Estimates, from a fitted model

For each compound: ML-estimated band gap [electron volts]; ML-estimated bulk modulus B [GPa]
Na₇Co₂F₆ is 3.27 43.8
TeVBr₃Cl₂O₁₃ is 2.78 16.7
Al0.23In0.02Ga0.435Rh0.315N is 2.11 202
Rb0.95K0.05Te is 1.43 14.9
Ba₂GeTe₄ is 1.07 23.5
SnSb₁.₅Bi₀.₅Te₄ [R3̄m] is 0.29 34.5
BaMg₂WN₄ is 2.83 98
Ag₄.₈Li₁.₂PSe₅Br [F4̄3m] is 1.80 39.0
BaLa₂Ti₃Se₁₀ is 0.44 54
In₄Hg₁₁(PF₄)₄ is 2.59 33.3
RbGaTe₁.₉₉Pd₀.₀₁ is 1.55 17.5
Ag₂FeSiS₄ is 2.14 65
P₂Ga is 1.30 71
Al2MoO6 is 3.26 206
Rb₄CuSb₂H₁₂ is 2.57 13.0
NaC₅.₈Ba₀.₂F₅ is 3.27 14.3
MnSiAs₀.₁P₁.₉ [Pna2₁] is 1.55 83
NdEr3S6 is 2.31 79
Cs2SnGeI6 is 1.35 14.5
La₅.₉₈Sm₀.₀₂BN₃O₆ is 2.46 125
Ge₁.₄Pt₀.₆TeSe is 0.64 44.9
Ho₀.₈₅Tb₀.₁₅Ni₀.₉₂Sb is 0.15 97
Cs₉Rb₂Mg₃ReH₂₄ is 2.62 14.6
Sn₉Hg₂WGe₃O₁₉ is 2.39 38.5
CsTb₀.₇₅Ce₁.₂₅CuSe₄ is 1.39 37.0
NdAl₀.₉₅Ga₀.₀₅O₃ is 5.97 193
MgCdSn₂Sb₀.₄As₃.₆ is 0.67 54
CaLa₀.₇Fe₀.₃O₂ [R3̄m] is 2.08 112
Lu₂Se₂O is 2.29 87
MnGa₁.₉₂Cu₀.₀₈O₄ [Fd3̄m] is 3.16 185
In₀.₄P₀.₅Ga₀.₆As₀.₅ is 1.56 74
Sr₃Ca₁₂ZnCr₂Se₁₉ is 2.10 52